{"compound": "Nb16Co3W3 intermetallic", "space_group": "R-3m", "method": "ML-r2SCAN meta-GGA", "bulk modulus (K) [GPa]": 193}
{"compound": "Rb2LiInBr6 (rubidium lithium indium bromide)", "space_group": "Pnnm", "method": "ML-r2SCAN + SOC", "conduction band spin-splitting energy [meV]": 0.0}
{"compound": "YNiPt intermetallic", "space_group": "P-62m", "method": "ML-r2SCAN meta-GGA", "interband imaginary permittivity ε″ at 5 eV": 7.42}
{"compound": "BaAuAl2Tl intermetallic", "space_group": "I4mm", "method": "ML-r2SCAN meta-GGA", "ρ0λ product [×10⁻¹⁶ Ω m²]": 16.5}
{"compound": "Hg2(OH)3Cl", "space_group": "P21/m", "method": "ML-r2SCAN+rVV10 and HSE06", "ε_ionic": 5.4}
{"compound": "ZnBeSe2", "space_group": "I-42d", "system": "N on Se's site, in the growth that favours it most", "method": "ML-r2SCAN with HSE06 band edges", "remark": "further charges may be stable", "formation energy at the VBM for charge state +1 [eV]": 3.56}
{"compound": "Sc8Ni2Ag intermetallic", "space_group": "Imm2", "method": "ML-r2SCAN meta-GGA", "universal anisotropy": 0.29}
{"compound": "AgInSe2 (silver indium selenide)", "space_group": "P1", "system": "Se-on-In antisite defect", "method": "ML-HSE06 hybrid DFT", "remark": "further charges may be stable", "(1-/0) thermodynamic transition level below the conduction band edge [eV]": 0.47}